These calculated values have been blurred a little, so none is exact.

Here the unrelaxed work of separation W_sep for monolayer WSSe (S side down) on a CuZn(110) electrode is given by approximate r²SCAN+rVV10 as about 0.5 J m-2.
If approximate r²SCAN+rVV10 with HSE06 band edges is used for the cubic La2O3(110)/rhombohedral BaTiO3(11-20) heterojunction, the resulting barrier height for electrons going from BaTiO3 to La2O3 is about 1.61 eV.
[approximate DFT-HSE06] The metastable (0/-) acceptor level above the valence band for Y on La's site next to a vacancy of O in hexagonal La2O3 (P-3m1) is about 4.60 eV.
Based on approximate DFT-r2SCAN, the ΔE relative to the closest pair (lowest found, q = +1, d = 4.56 Å) for Ge on Zr's site next to Ta on Zr's site in monoclinic ZrO2 (P21/c) is estimated at 0.3 eV.
At the approximate DFT-r2SCAN level, the ΔE relative to the closest pair (lowest found, q = 0, d = 4.71 Å) for C on Ge's site next to Si on Ge's site in diamond-cubic Ge (Fd-3m) is 0.21 eV.
Within the approximate DFT-r2SCAN approximation, the E_seg per defect for a Σ9(221) grain boundary in Rh with S in hole 1 takes the value about -1.21 eV.
Going by approximate r²SCAN (Ansatz, on VASP's structure, force limit: 0.01), the dopant segregation energy referenced to the bulk for the arsenic interstitial at site 1 (1 Ti, 3 Ge and 4 Si neighbours) in an amorphous Ti0.50(Si,Ge)0.50 contact layer on Si0.5Ge0.5 (sample 14) should be about 1.95 eV.
The approximate DFT-r2SCAN result for the three-dimensional migration energy of interstitial tungsten (W_{i}) diffusion in cubic Ge (Fd-3m, cubic, diamond-cubic, q = +1, unpaired electrons: 1) (remark: The search reached its limit of time before it had tried every likely hop, so a lower path is likelier than usual; If the spin changes on the way, to 3 unpaired electrons, the barrier in r2SCAN in the smaller cell could be as low as 0.66 eV) is about 1.00 eV.
The approximate DFT-r2SCAN functional places the free energy of grain boundary segregation for the Rh(Tl) alloy at 500 K at about -0.87 eV.
Our approximate DFT-HSE06 estimate of the three-dimensional migration energy for Si migration by the interstitial mechanism in BAs (F-43m, zinc-blende, charge +2) (remark: In r2SCAN a form with the displaced host atom further from the guest, or the host further rearranged, lies up to 0.8 eV below the lowest compact form) is about 1.86 eV.
For a system consisting of the 2D heterostructure BiBrTe/HfSe2 (remark: this method failed a lab check: barrier for holes), the approximate r²SCAN+rVV10 with HSE06 band edges barrier height for holes going from HfSe2 to BiBrTe is about 0.14 eV.
Next is the AlGaAs2(001) [zincblende (100)]/MgGeP2(001) heterojunction, where approximate r²SCAN+rVV10 with HSE06 band edges puts the barrier height for electrons going from MgGeP2 to AlGaAs2 at about 0.06 eV.
For interstitial lithium (Li_{i}) diffusion in tetragonal GaInAs2 (P-4m2, tetragonal, ordered zinc-blende, q = +1), the migration energy barrier E_m parallel to the (0 0 1) plane expected from approximate DFT-r2SCAN is 1.2 eV.
Based on approximate PBE0, the (+/0) donor level above the valence band for the aluminum–vacancy complex (Al_{Ge}–V_{O}) in α-quartz GeO2 is estimated at 4.04 eV.
At the approximate HSE06+SOC level, the dopant segregation energy referenced to the bulk for the Se-doped a-Ti0.62(Si,Ge)0.38/Si0.5Ge0.5 contact stack (sample 4, dopant substituted for Ge at site 6 of the amorphous film, local environment of 7 Ti and 2 Si) is -2.2 eV.
